| Formula | Symmetry | Theory | Surface energy σ [J m-2] |
|---|---|---|---|
| Rh2CuF4(101) | Ibam, No. 72 | ML-r2SCAN | 0.35 |
| AgGdO2(001) | P1, No. 1 | ML-r2SCAN | 0.87 |